Estimates for ideal, clean interfaces

surrogate r2SCAN+rVV10 predicts that tetragonal MoO2(101) on a cubic CoAl(100) substrate has an interface separation energy of 3.81 J m-2. surrogate r2SCAN+rVV10 predicts that Im-3m Mo(110) on P4/mbm Ta3B2(100) has an interface separation energy of 5.3 J m-2. surrogate r2SCAN+rVV10 predicts that orthorhombic CsCuO(110) on a rhombohedral IrF3(0001) substrate has an interface separation energy of 1.3 J m-2. surrogate r2SCAN+rVV10 gives hexagonal WN(10-10) on a cubic AcH2(110) substrate an interface separation energy of 1.85 J m-2. surrogate r2SCAN+rVV10 predicts that trigonal SnSe2(0001) on a rhombohedral TlBiTe2(0001) substrate has an interface separation energy of 0.3 J m-2. surrogate r2SCAN+rVV10 gives cubic LuMg(111) on a cubic CdSe(111)A substrate (remark: this method failed a lab check: work of separation) an interface separation energy of 2.25 J m-2. surrogate r2SCAN+rVV10 predicts that orthorhombic IrGe(001) on a tetragonal AgAlSe2(103) substrate (remark: this method failed a lab check: work of separation) has an interface separation energy of 1.6 J m-2. surrogate r2SCAN+rVV10 gives aragonite-type NdBO3(101) on a cubic Cs2PtCl6(100) substrate an interface separation energy of 0.32 J m-2. surrogate r2SCAN+rVV10 gives cubic ScAl3(110) on a cubic SrHg(110) substrate an interface separation energy of 1.82 J m-2. surrogate r2SCAN+rVV10 predicts that Td-WTe2(001) on an α-Pt2Si(101) substrate has an interface separation energy of 0.87 J m-2. surrogate r2SCAN+rVV10 predicts that P63/mmc Al5C3N(0001) on R3m Ga3PO7(11-20) has an interface separation energy of 1.79 J m-2. surrogate r2SCAN+rVV10 predicts that TaN(11-20) (P-6m2) on a bcc Ra(100) substrate has an interface separation energy of 1.64 J m-2. surrogate r2SCAN+rVV10 predicts that P-3m1 Ag2F(01-11) on P42/mnm TiO2(110) (remark: this method failed a lab check: work of separation) has an interface separation energy of 1.52 J m-2. surrogate r2SCAN+rVV10 gives orthorhombic ScGe2(010) on a hexagonal LaZn5(10-10) substrate an interface separation energy of 2.75 J m-2. surrogate r2SCAN+rVV10 predicts that orthorhombic Sb2Se3(100) on a cubic PtP2(100) substrate has an interface separation energy of 0.7 J m-2. surrogate r2SCAN+rVV10 predicts that monoclinic TaSe3(001) on a CaFe2O4-type SrY2O4(001) substrate (remark: this method failed a lab check: work of separation) has an interface separation energy of 1.09 J m-2. surrogate r2SCAN+rVV10 gives tetragonal Mn2Au(110) on a monoclinic TiO(001) substrate an interface separation energy of 2.17 J m-2. surrogate r2SCAN+rVV10 predicts that cubic SrPd2(111) on a cubic SrCl2(110) substrate (remark: this method failed a lab check: work of separation) has an interface separation energy of 0.75 J m-2. surrogate r2SCAN+rVV10 predicts that cubic ZrB12(100) on a TaN(10-10) (P-62m) substrate has an interface separation energy of 4.17 J m-2. surrogate r2SCAN+rVV10 predicts that trigonal Co2AlSi2(0001) on a hexagonal Ru(10-10) substrate has an interface separation energy of 4.52 J m-2. surrogate r2SCAN+rVV10 gives cubic CoSi(100) on an orthorhombic P(010) substrate (remark: this method failed a lab check: work of separation) an interface separation energy of 1.33 J m-2. surrogate r2SCAN+rVV10 predicts that rock-salt TbAs(100) on an A15 Nb3Te(100) substrate has an interface separation energy of 2.11 J m-2. surrogate r2SCAN+rVV10 gives cubic NiAl(110) on an orthorhombic SiSe2(100) substrate (remark: this method failed a lab check: work of separation) an interface separation energy of 0.28 J m-2. surrogate r2SCAN+rVV10 gives cubic ScPt3(111) on a tetragonal MnAl(001) substrate an interface separation energy of 3.92 J m-2.